Surrogate-model predictions

Within ML-estimated r2SCAN+rVV10, a cubic cobalt disilicide (110)/cubic rubidium auride oxide (110) junction (remark: this method failed a lab check: work of separation) is found to have an ideal work of separation (W$_{sep}$) of 0.6 J m⁻².

Within ML-estimated r2SCAN+rVV10, CuPd(110) deposited on Al-terminated Ti$_2$AlN(0001) (remark: this method has passed no lab check, and failed one on pairs that react) is found to have a separation work of 4 J m⁻².